{"compound": "Sc2AsS", "space_group": "R-3m", "method": "ML-r²SCAN", "bulk modulus K [GPa]": 97}